Surrogate-model predictions for known or invented materials

Pd(111) on HfGeO4(001) (scheelite structure)
functional: ML-r2SCAN+rVV10 with HSE06 band edges
barrier height Φ_Bn: 2.3 eV

Cr(110)/MgWO4(−111) (wolframite structure) interface
functional: ML-r2SCAN+rVV10 with HSE06 band edges
barrier height Φ_Bn: 0.7 eV

Ru(0001) on TiO2(001) (anatase structure)
functional: ML-r2SCAN+rVV10 with HSE06 band edges
barrier height Φ_Bn: 0.4 eV

Cu3Au(111)/WO3(001) (monoclinic tungsten trioxide structure) interface
functional: ML-r2SCAN+rVV10 with HSE06 band edges
barrier height Φ_Bn: 0.3 eV

Al3Sc(111) on PbF2(111) (fluorite structure)
functional: ML-r2SCAN+rVV10 with HSE06 band edges
barrier height Φ_Bn: 1.9 eV

Mo(110)/LaOBr(001) (matlockite structure) interface
functional: ML-r2SCAN+rVV10 with HSE06 band edges
barrier height Φ_Bn: 1.2 eV

Co(0001)/GaN(10−10) (wurtzite structure) interface
functional: ML-r2SCAN+rVV10 with HSE06 band edges
barrier height Φ_Bn: 1.3 eV

Cr(110)/Ga2O3(0001) (corundum structure) interface
functional: ML-r2SCAN+rVV10 with HSE06 band edges
barrier height Φ_Bn: 1.0 eV